Estimates, from a fitted model

Columns: ML-estimated band gap [electron-volts]; ML-estimated Debye θ [K]; ML-estimated ion-clamped dielectric constant; ML-estimated modulus of rigidity [GPa]
Na0.08K0.92Cl is 8.24, 233, 2.2, 9
CuSbPbS1.89Se1.11 is 1.05, 198, 12, 19
Co$_2$Si$_3$Se$_3$ is 0.80, 434, 16, 79
V$_3$Fe$_2$BO$_{12}$ is 2.17, 458, 4.4, 40
Zn$_{0.98}$Sr$_{0.02}$S is 3.62, 333, 5.1, 31
MgCr$_{1.81}$Rh$_{0.19}$O$_4$ is 2.73, 607, 4.2, 74
Cd$_{0.83}$Mn$_{0.17}$Se is 2.04, 179, 6.2, 15
BaRb$_2$GeTe$_4$ is 1.57, 132, 5.4, 8
Rb2ZrBr6 is 3.41, 136, 3.2, 7.2
NaTl$_{0.92}$K$_{0.08}$O$_2$ is 2.50, 317, 4.4, 40
tetragonal CaW$_{0.87}$Mo$_{0.13}$O$_4$ (I4$_1$/a) is 4.60, 344, 3.7, 37
ordered In$_{0.5}$Ga$_{0.5}$AgS$_2$ is 2.24, 229, 5.8, 18
GaSb$_{0.94}$P$_{0.06}$ is 0.72, 277, 14, 34
Tb$_{0.04}$Y$_{0.96}$CuSeO is 2.58, 293, 6.7, 38
SrAl$_{0.99}$Ga$_{0.01}$SiH is 0.62, 405, 11, 37
VO0.7S0.3Cl is 1.75, 271, 4.4, 22
Cs$_2$ZnSi$_3$S$_8$ is 4.23, 217, 3.9, 11
Pb$_{2.3}$Sn$_{0.7}$O$_4$ is 2.54, 221, 5.5, 29
BaNdAgS2.76Te0.24 (Pnma) is 2.25, 246, 6.2, 29
BaGa0.1Al0.9GeH is 0.67, 309, 13, 32
monoclinic TlAlTe$_2$ (C2/c) is 1.30, 146, 9, 14
Cs$_3$Y$_3$Zn$_8$Te$_{12}$Se$_2$ is 1.63, 175, 6.6, 16
Hg$_3$PSe$_4$Cl is 2.29, 141, 7.2, 13
monoclinic HfH$_4$ (P2/c) is 2.69, 453, 7.0, 55
Eu$_3$In$_5$O$_{12}$ is 3.10, 400, 4.2, 63
Y$_{0.3}$Ga$_{1.7}$MgSe$_4$ is 2.57, 233, 5.8, 19
Sr$_2$AgSi$_3$ is 0.36, 337, 14, 41
WO1.82Se0.18 is 1.10, 396, 7.7, 90
K$_3$FeP$_2$O$_8$ is 2.56, 419, 2.8, 30
Ag$_6$PO$_5$F is 2.23, 187, 4.1, 14
ScNb0.082C0.738 is 0.95, 561, 11, 71
Al$_{0.72}$B$_{0.28}$N is 5.97, 1005, 4.2, 150